Surrogate-model predictions for real and hypothetical materials

| Formula | Space group | Case | Theory | Remark | (1+/0) charge transition level below the CBM [eV] |
|---|---|---|---|---|---|
| La3ScO6 | R-3 | O_i | ML-HSE | further charges may be stable | 4.88 |
| CeP2S6 | P42/m | S_Ce | ML-HSE | further charges may be stable | 1.34 |